Estimates, from a fitted model

# ML-estimated bulk modulus [GPa]; ML-estimated Debye temperature [K]; ML-estimated highest optical phonon frequency [cm⁻¹]; ML-estimated volume per atom [Å³]
Cs2VO4 (#62): 28.0 200 933 21
In1.89Ru0.11O3: 177 420 666 12.7
InNiO2: 159 370 599 12.2
niobium diphosphide (NbP2) (#70): 179 590 455 15.6